Estimates, from a fitted model

// Nd2O11Se4: ML-estimated atomic volume Ω is 14.6 Å^3
// InLaS12Tm6: ML-estimated atomic volume Ω is 22 Å^3